Surrogate-model predictions for materials that may not exist (not simulated directly):

With ML-r2SCAN+rVV10, we obtain for the (10-14) surface of La7NBr12 (space group R-3) a γ_surf of 0.32 J m-2.

Calculations on the (101) surface of MnPt3Zn2 (space group P4/mmm) with ML-DFT-r2SCAN yield a γ_surf of 1.81 J m-2.

Calculations on tetragonal SnGa4In31GdAs34S(102) surface (space group I-42m) with ML-r2SCAN+rVV10 yield a γ_surf of 0.70 J m-2.

With ML-DFT-r2SCAN, we obtain for triclinic Zn8Mg7CaS16(201) surface (space group P1) a γ_surf of 0.56 J m-2.

With ML-DFT (LDA), we obtain for the (10-10) surface of Pt2HfIn (space group R-3) a γ_surf of 1.76 J m-2.

With ML-DFT-r2SCAN, we obtain for monoclinic PuAgCa2O6(20-1) surface (space group C2/m) a γ_surf of 0.62 J m-2.

Calculations on trigonal GaPt2Te3(01-14) surface (space group P-3m1) with ML-r2SCAN+rVV10 yield a γ_surf of 0.57 J m-2.

Calculations on rhombohedral Zr2TlAsS2(0001) surface (space group R-3m) with ML-DFT-r2SCAN yield a γ_surf of 0.20 J m-2.

With ML-DFT-r2SCAN, we obtain for tetragonal Mo2W5Nb(102) surface (space group I4/mmm) a γ_surf of 3.51 J m-2.

Calculations on monoclinic Ag2K2GeBr6(001) surface (space group C2/m) with ML-r2SCAN+rVV10 yield a γ_surf of 0.22 J m-2.

With ML-DFT (LDA), we obtain for the (111) surface of Sc3Ir4Zr (space group P4/mmm) a γ_surf of 2.23 J m-2.

With ML-DFT-r2SCAN, we obtain for orthorhombic CuHf2La3(101) surface (space group Pnma) a γ_surf of 0.93 J m-2.